Estimates from a network trained on simulations for real and hypothetical materials (not calculations)

- Ba₃ZnON₂ [P4/mmm, no. 123]: ML-hybrid DFT (HSE06) optical dielectric constant 5.11
- 1L-BiOBr in contact with TiTe₂: ML-r2SCAN+rVV10 unrelaxed work of separation W_sep 0.22 J/m^2
- Cs₃RbPb₅Pd(CO₃)₄F₄ [R3m, no. 160]: ML-PBE0 ΔE_f -1.71 eV per atom
- monolayer MoSi2N4 on RuO2(110): ML-r2SCAN+rVV10 with HSE06 band edges (remark: this method failed a lab check) n-type barrier height 1.49 eV
- BaSr3Ga2Nb2O12 [Ibam], (021) surface: ML-DFT (r2SCAN) surface energy 1.29 J/m^2
- Ti3Co2Cu3Ge8 [R3m], (10-17) surface: ML-DFT (r2SCAN) work function 4.52 eV
- LiGe3Te4 [Cmmm]: ML-hybrid DFT (HSE06) estimated band-gap energy 0.00 eV
- NaPb₂NiO₆ [P1, no. 1]: ML-r2SCAN+U m_h 3.3 mₑ
- β-Al0.5In0.25Ga1.25O3/β-Al1.25Ga0.75O3 on β-Al0.25In0.5Ga1.25O3(−201): an ML model of a dielectric-dependent hybrid+SOC (remark: this method failed a lab check) conduction band offset (second layer relative to the first layer) 0.63 eV
- glassy Si₁₃.₄Ta₁₃La₇.₉O₅₅.₂N₁₀.₅: an ML model of a learned potential density (d) 5.60 g cm⁻³
- BaSrPd₂Ge₂ [P3̄m1, no. 164]: ML-DFT (r2SCAN) ΔE_f -0.76 eV per atom
- Sc2Zn6Se3O6 [Cmc21], Zn vacancy: ML-r2SCAN with HSE06 band edges (remark: further charges may be stable) trap level E_t − E_v (0/1-) 0.67 eV
- P6₃/mmc Ti₂GaN (0001)/P6̄m2 AlTe (0001) interface: ML-r2SCAN+rVV10 with HSE06 band edges (remark: this method failed a lab check) n-type barrier height 0.79 eV
- CrCoMn [Pnma]: ML-r2SCAN, quasi-harmonic to first order r²SCAN orientation-averaged coefficient of linear thermal expansion at 300 K 13.3 10⁻⁶/K
- Co5AuS8 [F-43m]: ML-DFT-PBEsol intrinsic resistivity at 300 K 79 μΩ cm
- Zn₄AlSiN₂ [P6̄m2, no. 187], neutral N vacancy, N-rich: ML-DFT (r2SCAN) formation energy E_f 1.94 eV